Machine-learning estimates, not calculations

4H-SiC, first-neighbour pair formed by the Pd-on-C substitution and one Cu atom in place of a host C atom by ML-HSE06 (remark: shallow levels aren't counted) => -2/-3 thermodynamic level (from VBM) 2.74 eV